# Learned estimates of DFT results for known or invented materials (not simulated directly)

According to ML-r²SCAN+rVV10, 1L-HfSe₂ in contact with NiTe₂ has a rigid work of separation of 0.28 J m-2.

At the ML-DFT (r2SCAN) level, ordered Sc₀.₈₇₅Al₀.₁₂₅Ta₃N₆ (space group #47) shows a shear modulus of 137 GPa.

At the ML-r²SCAN+rVV10 level, C15H14BrNO3 (space group P-1) shows an effective mass of electrons of 7.7 mₑ.

According to ML-hybrid DFT (HSE06), W₂₃NiN₄₈ (space group #5) has a predicted band gap of 0.72 eV.

At the ML-r²SCAN and r²SCAN+rVV10 level, SrIn2Se2O2 (space group Cccm) shows an ε(0) of 11.6.

At the ML-r²SCAN+rVV10 level, non-crystalline B₀.₅₇C₀.₃₅H₀.₀₈ (2.696 g/cc) (remark: a learned potential made the glass) shows an E_form of 0.35 eV/atom.

According to ML-DFT (r2SCAN), a (32̄1̄2)-oriented Ti₁₁Ag₄O₂₄ surface (space group #148) has a surface energy γ of 0.91 J m-2.

According to ML-DFT (r2SCAN), AgRhLa (space group #62) has an electron-phonon resistivity at 300 K of 43.7 μΩ-cm.

According to ML-r²SCAN+rVV10, Ca5Y3Se8 (space group R-3m) has an unscreened plasma frequency of 3.92 eV.

At the ML-DFT (r2SCAN) level, a (011̄2)-oriented Ga₃ON surface (space group #148) shows a work function of 4.21 eV.

According to an ML model of a dielectric-dependent hybrid+SOC, KNbO₃/LaAlₓSc₁₋ₓO₃ (x = 0.5), (001) orientation, at the in-plane lattice constant of SrZr₀.₅Sn₀.₅O₃ (remark: this method failed a lab check) has a valence band offset (first layer relative to the second layer) of 0.30 eV.

At the ML-r²SCAN+rVV10 with HSE06 band edges level, tetragonal K₂PdCl₄(100) with a hexagonal NbSi₂(0001) overlayer (remark: this method failed a lab check) shows an E_c − E_F at the interface of 0.70 eV.